Machine-learning estimates, not calculations

compound  theory  work of interfacial separation [J/m2]
P-6m2 ZrTe(10-10) on Im-3m Na(100)  surrogate r2SCAN+rVV10  0.66